Estimates for ideal, clean interfaces

rhombohedral Ba2NF(10-14) covered by cubic Fe(110)
functional: estimated r2SCAN+rVV10
remark: this method failed a lab check: work of separation
work of interfacial separation: 1 J/m2

Fd-3m YIr2(111) on Fm-3m LiBr(100)
functional: estimated r2SCAN+rVV10
remark: this method failed a lab check: work of separation
work of interfacial separation: 0.9 J/m2

β-Co(100) covered by cubic ErSb(100)
functional: estimated r2SCAN+rVV10
work of interfacial separation: 2.3 J/m2

tetragonal Ga2AsP(112) [zincblende (110)] covered by orthorhombic LaInO3(100)
functional: estimated r2SCAN+rVV10
work of interfacial separation: 1.4 J/m2

orthorhombic TiGe2(010) covered by tetragonal CuAu(101)
functional: estimated r2SCAN+rVV10
work of interfacial separation: 2.3 J/m2

tetragonal Fe2B(001) covered by orthorhombic NiSi(001)
functional: estimated r2SCAN+rVV10
work of interfacial separation: 3.9 J/m2

R32 Ni3Se2(11-20) on Pn-3m Cu2O(110)
functional: estimated r2SCAN+rVV10
remark: this method failed a lab check: work of separation
work of interfacial separation: 2.3 J/m2

hexagonal BeO(0001)B covered by cubic LaCd(111)
functional: estimated r2SCAN+rVV10
remark: this method failed a lab check: work of separation
work of interfacial separation: 1.9 J/m2

Nb(110) on Si3N4(0001) (β-silicon nitride structure)
functional: estimated r2SCAN+rVV10
remark: this method failed its lab check
work of separation (WoS): 3.4 J/m2

orthorhombic inverse perovskite Sr3SiO(010) covered by face-centered cubic Pb(100)
functional: estimated r2SCAN+rVV10
remark: this method failed a lab check: work of separation
work of interfacial separation: 1 J/m2

quartz-type AlAsO4(01-12) covered by face-centered cubic Al(111)
functional: estimated r2SCAN+rVV10
remark: this method failed a lab check: work of separation
work of interfacial separation: 1.7 J/m2

rhombohedral BaSnF6(10-10) covered by tetragonal SrWO4(112)
functional: estimated r2SCAN+rVV10
work of interfacial separation: 0.7 J/m2